Machine-learning estimates, not calculations

| Crystal | Method | Remark | Work of separation [J/m²] |
|---|---|---|---|
| tetragonal LaCuOS (102)/cubic MgSe (100) | ML-estimated r2SCAN+rVV10 | - | 1.1 |
| Pd(111) on Ta-ended TaN(10−11) (tungsten carbide structure) | ML-estimated r2SCAN+rVV10 | this method has passed no lab check, and failed one on pairs that react | 5 |
| hexagonal MoTe₂ (0001)/orthorhombic SrSi₆N₈ (110) | ML-estimated r2SCAN+rVV10 | - | 0.4 |
| cubic BaNbO₃ (111)/cubic ZnGa₂O₄ (111) | ML-estimated r2SCAN+rVV10 | this method failed a lab check: work of separation | 3.2 |
| hexagonal InN (112̄0)/tetragonal Cu₂ZnGeSe₄ (101) | ML-estimated r2SCAN+rVV10 | - | 1.1 |
| trigonal PdTe₂ (0001)/hexagonal YB₂ (101̄1) | ML-estimated r2SCAN+rVV10 | - | 1.7 |
| orthorhombic HfSi₂ (010)/cubic MgO (100) | ML-estimated r2SCAN+rVV10 | this method failed a lab check: work of separation | 0.7 |
| cubic ScAl₃ (111)/cubic CaSe (100) | ML-estimated r2SCAN+rVV10 | this method failed a lab check: work of separation | 0.6 |
| monoclinic CoGe (001)/tetragonal TiAl₃ (001) | ML-estimated r2SCAN+rVV10 | - | 4.3 |
| cubic SrF₂ (110)/trigonal BaZnO₂ (011̄2) | ML-estimated r2SCAN+rVV10 | - | 1 |
| cubic NiAl (110)/tetragonal ZnSnAs₂ (100) | ML-estimated r2SCAN+rVV10 | this method failed a lab check: work of separation | 1.4 |
| tetragonal Ba₂PbO₄ (001)/orthorhombic KCuO₂ (010) | ML-estimated r2SCAN+rVV10 | - | 0.6 |
| tetragonal CoSn₂ (110)/orthorhombic TlI (010) | ML-estimated r2SCAN+rVV10 | this method failed a lab check: work of separation | 0.5 |
| monoclinic MoO₂ (100)/orthorhombic BiTaO₄ (010) | ML-estimated r2SCAN+rVV10 | this method failed a lab check: work of separation | 1.3 |
| cubic ScNi₂ (111)/cubic VTc (110) | ML-estimated r2SCAN+rVV10 | - | 4.7 |
| trigonal CaMg₂Sb₂ (0001)/rhombohedral InSe (0001) | ML-estimated r2SCAN+rVV10 | - | 0.3 |
| rhombohedral Sb₂Te₃ (0001)/trigonal CaMg₂Bi₂ (0001) | ML-estimated r2SCAN+rVV10 | - | 0.4 |
| cubic Au (100)/rhombohedral RbLaS₂ (101̄4) | ML-estimated r2SCAN+rVV10 | this method failed a lab check: work of separation | 0.9 |
| rhombohedral PtCoO₂ (011̄2)/cubic CaSe (100) | ML-estimated r2SCAN+rVV10 | this method failed a lab check: work of separation | 0.9 |
| Pnma Ir3Si4(100) on Pbcn Mo2C(101) | ML-estimated r2SCAN+rVV10 | - | 4.5 |
| tetragonal YSi₂ (001)/orthorhombic Pb₂OClF (010) | ML-estimated r2SCAN+rVV10 | this method failed a lab check: work of separation | 0.7 |
| tetragonal Hf₃Te₂ (001)/orthorhombic ZrSi₂ (021) | ML-estimated r2SCAN+rVV10 | - | 0.5 |
| Pn-3m SiC2N4(110) on Fm-3m Rb2PtCl6(110) | ML-estimated r2SCAN+rVV10 | - | 0.5 |
| hexagonal TaB₂ (101̄2)/tetragonal Sn (100) | ML-estimated r2SCAN+rVV10 | - | 2.5 |